Estimates, from a fitted model

For each compound: ML-estimated m_e* [m₀]; ML-estimated linear thermal expansion coefficient [ppm/°C]; ML-estimated dielectric constant; ML-estimated atomic volume [Å³ per atom]; ML-estimated characteristic Debye temperature [K]
P0.13As0.87, 0.231, 17, 20.4, 22.0, 250
TmCd9N7, 0.078, 12, 21.3, 14.90, 305
AuF, 0.78, 16, 6.2, 17.42, 109
AlGaZn₂O₅, 0.308, 6.4, 9.1, 10.72, 530
Zn₄Ga₂S₇, 0.273, 8, 9.3, 20.3, 318
Tl₃AsTe₃, 0.228, 24, 30.8, 32.5, 98.0
PtBr₄, 1.71, 29, 5.5, 28.3, 126
InYS₃, 0.68, 11, 14.5, 23.7, 263